Neural-network predictions for materials that may not exist (not simulated directly).

With ML-r2SCAN meta-GGA, we obtain for a crystalline NbVN2 gate on ZrO2 (remark: a learned potential made the glass) a work per unit area to separate the interface without relaxation of 2.1 J/m². With ML-r2SCAN meta-GGA, we obtain for TbGd2IO8 [P-1] a hole effective mass mp* of 4 m₀. Calculations on orthorhombic nickelous sulfate (110) [Cmcm] (from the bulk band edges) with ML-r2SCAN+U yield an ionization energy of 9.5 eV. Calculations on a dilute Nb dopant in cubic molybdenum [Im-3m] with ML-r2SCAN meta-GGA yield a heat of solution ΔH_sol from the pure element of -0.5 eV. Calculations on orthorhombic ZrCuSiPt [Cmcm] with ML-r2SCAN meta-GGA yield a predicted energy band gap of 0.0 eV. Calculations on a neutral Rh monovacancy (VRh) in monoclinic Cr3RhAs4 [Pm] (rhodium chemical potential at its upper limit) with ML-GGA-PBEsol yield an energy of formation of 1.7 eV. With ML-r2SCAN+rVV10 with HSE06 band edges, we obtain for NbSe2/ML WSe2 (remark: this method failed a lab check) a barrier height ΦBn of 1.8 eV. With ML-r2SCAN meta-GGA, we obtain for an amorphous SiO2/HfO2 gate stack with 75% Ag–25% Mg oxide dipole layer (remark: a learned potential made the glass; this method failed a lab check; the HfO2 is largely crystalline) a threshold-voltage change (ΔVTH) of -0.86 V.